ML-DD-r2SCANH with spin-orbit coupling gives triclinic La2Eu2Zr3O12 in P1 a predicted band gap of 4.13 eV. ML-r²SCAN gives Ca3Al2(SeO3)6 in R-3c an E_form of -1.89 eV atom⁻¹. ML-r²SCAN gives tetragonal HfZr3GaAg in P-42m a shear elastic modulus of 45.7 GPa. ML-r2SCAN+rVV10 with HSE06 band edges predicts that orthorhombic IrSi(101) on monoclinic LaNbO4(010) (remark: this method failed a lab check) has an n-type barrier height of 0.94 eV. ML-r²SCAN gives the interface between largely disordered LaSc and a-ZrO2 (remark: a learned potential made the glass) a work of separation with slabs frozen at the interface geometry of 4.68 J/m². ML-r2SCAN with HSE06 band edges gives a Pd/ZnO(000-1) Schottky contact (remark: this method failed a lab check) an n-type barrier height of 0.64 eV. ML-r2SCAN+rVV10 gives K2NiF4-type Ba2ZrS4(001) on top of tetragonal AgTaF6(102) (remark: this method failed a lab check) a separation work of 0.88 J/m². an ML model of the study of a defect (r2SCAN+rVV10, against HSE06's band edges) gives selenium incorporated on the bromine sublattice in orthorhombic CuAlBr4 in Pnma (remark: further charges may be stable) a formation energy of the defect with the Fermi level at mid-gap, under growth conditions that favour it of 0.95 eV. ML-r²SCAN predicts that a (010)-oriented monoclinic Ba2Sr2Mg5SO12 surface in Pc has a surface energy per unit area of 1.08 J/m². ML-r2SCAN with HSE06 band edges gives a Hf5Ge3/InAlP2(001) Schottky contact (remark: this method failed a lab check) an n-type barrier height of 1.05 eV. an ML model of an optimally tuned hybrid gives Na3GaP2O8 in C2/c a predicted band gap of 8.34 eV. ML-r²SCAN gives a (0001)-oriented rhombohedral Laves phase Sm2Rh3Ga surface a work function φ of 2.87 eV. ML-HSE06 + spin-orbit coupling gives GaP0.6875Sb0.3125/ZnSe0.375Te0.625 on In0.3125Ga0.6875As(110) (remark: this method failed a lab check) a conduction band offset E_c(ZnSe0.375Te0.625) − E_c(GaP0.6875Sb0.3125) of 0.39 eV. ML-r²SCAN predicts that cubic NiRuAs in F-43m has an E_form of -0.20 eV atom⁻¹. ML-r2SCAN on a learned potential's paths gives oxygen hopping between interstitial positions in cubic Fe3InO in Pm-3m (path: the easiest) a diffusion energy barrier of 0.95 eV. ML-r2SCAN+rVV10 gives amorphous indium magnesium tin oxide (Mg/(In+Mg+Sn) = 0.37, Sn/(In+Mg+Sn) = 0.24) (remark: a learned potential made the glass) a mass density of 5.75 g/cc. ML-r²SCAN gives hexagonal MgCo6SbAs3 in P-6m2 an unscreened plasma frequency of 1.80 eV. ML-r2SCAN+rVV10 predicts that rhombohedral FrAgH2 in R-3m has a hole effective mass of 1.13 m_e. ML-r2SCAN+rVV10 with HSE06 band edges gives monolayer PtS2 on AuAl2(111) (remark: this method failed a lab check) an n-type barrier height of 1.02 eV. ML-r2SCAN+U gives a (100)-oriented orthorhombic PMoO4 surface in Cmmm an E_vac − E_VBM of 5.83 eV. ML-r2SCAN+rVV10 gives a (010)-oriented orthorhombic Cu2ZnBTe4 surface in Pmmm a surface energy per unit area of 0.32 J/m². ML-r2SCAN with HSE06 band edges gives an IrGa/ZnS(110) Schottky contact (remark: this method failed a lab check) an n-type barrier height of 1.52 eV. ML-r²SCAN predicts that orthorhombic Sr11CaLu24O48 in Imm2 has an E_form of -3.60 eV atom⁻¹. ML-GGA-PBEsol gives monoclinic Li4Ta12Ti9O30 in C2/m a shear elastic modulus of 99 GPa. ML-r2SCAN+rVV10 with HSE06 band edges gives hexagonal YSF(10-10)/orthorhombic GeSe(100) a valence band offset E_v(YSF) − E_v(GeSe) of -2.22 eV. ML-r2SCAN, quasi-harmonic to first order gives triclinic C13H14O4 in P-1 an α_V/3 at 300 K (r2SCAN) of 22.3 10⁻⁶/K. ML-HSE06 + spin-orbit coupling gives an AlAs1−xSbx (x = 0.1875)/InxGa1−xAs (x = 0.3125) heterostructure, pseudomorphic on GaAs(001) (remark: this method failed a lab check) a valence band offset E_v(AlAs0.8125Sb0.1875) − E_v(In0.3125Ga0.6875As) of -0.30 eV. ML-r²SCAN gives a (310)-oriented cubic Hf2Sn2O7 surface in Fd-3m a surface energy per unit area of 0.61 J/m². ML-r2SCAN+rVV10 predicts that Rh(001) on Ti5Si3(10−10) (Mn5Si3 structure) (remark: this method failed a lab check) has an ideal work of separation (W_sep) of 5.65 J/m². ML-r2SCAN+rVV10 gives a (101)-oriented tetragonal Al2Fe21Ir16 surface in I4 a surface energy per unit area of 2.81 J/m². ML-r2SCAN+rVV10 gives the (0001) surface of La3Dy3Cu2Si2S14 in P3 a surface energy per unit area of 0.80 J/m². ML-r2SCAN+rVV10 with HSE06 band edges predicts that cubic BaZrO3(110)/CaFe2O4-type SrY2O4(001) has a valence band offset E_v(BaZrO3) − E_v(SrY2O4) of -0.22 eV.